ML-DFT-r2SCAN gives amorphous Ni76Hf24 oxynitride with 50% N (remark: a learned potential made the glass) a DC dielectric constant of 18.

ML-DFT-r2SCAN predicts that melt-quenched amorphous ITZO (Sn:Zn:In = 77:14:9) (remark: a learned potential made the glass) has a DC dielectric constant of 15.

ML-DFT-r2SCAN gives a-TiO<sub>2</sub>-ZnO (36 mol% ZnO, balance TiO<sub>2</sub>) (remark: a learned potential made the glass) a DC dielectric constant of 26.

ML-DFT-r2SCAN predicts that melt-quenched amorphous Hf₂₁.₂Si₈.₃La₈.₃O₄₂.₈N₁₉.₂ (remark: a learned potential made the glass) has a DC dielectric constant of 19.